crystal; space group; case; method; remark; result
Sb2Se3(101) [Pnma] covered by Sb(0001) [R-3m]; -; -; ML-r²SCAN+rVV10 with HSE06 band edges; this method failed a lab check; electron barrier 0.06 eV
La8FeCu2; No. 12; (011) surface; ML-r2SCAN; -; work function 2.70 eV